Estimates, from a fitted model

Columns: ML-estimated work function φ [eV]; ML-estimated Young's modulus E [GPa]; ML-estimated atomic volume [Å³]; ML-estimated heat conductivity [W/(m K)]
TlBi0.22Sb0.78Te2, 4.77 49.1 32.9 0.78
N39.95B0.05H24S2, 5.04 14.3 10.24 2.2
rubidium manganese oxide Rb2MnO2, 2.53 40.6 20.3 1.5
MnSiS3, 5.31 55 20.3 2.9
gallium telluride Ga3Te4, 4.41 41.6 30.9 1.7
GaHSe2, 4.88 46.5 21.2 3.7
Ge2Ru, 4.83 221 15.29 6.1
hafnium zirconium boride Hf0.31Zr0.69B2, 4.18 526 10.08 110
Zr2Sc9Ga7, 3.66 115 20.6 10
Ho0.01Y0.99, 3.15 63 33.4 13
Rb2SeI6, 5.13 15.0 41.1 0.46
C5O6, 5.29 11.3 13.27 4.4
molybdenum monocarbide (MoC), 4.98 546 10.25 130
nickel yttrium selenide NiY2Se4, 4.54 76 22.9 1.5
Cd2P3O9, 5.47 93 12.22 3.1
As8S6.885Se1.215, 5.19 21.2 25.0 1.1
LaB5.99P0.1, 2.87 295 10.34 90
beryllium magnesium arsenide Be2.8Mg0.2As2 (No. 137), 4.81 127 14.85 13
lithium bismuth selenide Li3BiSe3 (No. 19), 4.64 42.1 21.8 0.71
thallium tungsten bromide Tl2WBr6, 4.96 20.7 30.4 0.70
SnH5CBr3F2, 4.76 11.6 17.62 0.69
GePbS2, 4.67 44.0 23.4 0.8
CuCClN, 5.16 26.2 17.92 1.4
magnesium aluminum selenide MgAl2Se4, 5.10 58 23.8 2.5